Estimates from a network trained on simulations for real and hypothetical materials (not calculations)

formula & method & remark & electron barrier [eV] \\
\hline
single-layer Sb₂Te₃ supported on Pt₃Sn (111) & ML-r²SCAN+rVV10 with HSE06 band edges & this method failed a lab check & -0.02 \\